Within ML-r²SCAN+rVV10 with HSE06 band edges, a lithium dopant on a cadmium site in tetragonal Cd3Mg2TeS4 (space group I-4m2, tetragonal) (under the most favorable growth conditions for the defect) (remark: further charges may be stable) is found to have a formation energy at the VBM for charge state +1 of 1.06 eV. tetragonal Ca8CrS4 (space group I4/m, tetragonal) was studied in ML-r²SCAN, where its N(EF) equals 0.252 per eV per atom.